1. Zn$_3$Ta$_3$C (Fd$\bar{3}$m), Zn vacancy hopping, path: the easiest: ML-r2SCAN on a learned potential's paths E$_m$ 0.83 eV
2. V$_3$Ti$_2$S$_6$ (R$\bar{3}$), S vacancy hopping, ion charge: -2, path: the easiest: ML-HSE06 on a learned potential's paths E$_m$ 1.90 eV